| Crystal | Space group | Method | Unscreened plasma frequency [eV] |
|---|---|---|---|
| hexagonal As2 Pd1 Zr6 | P-62m | ML-r2SCAN | 3.23 |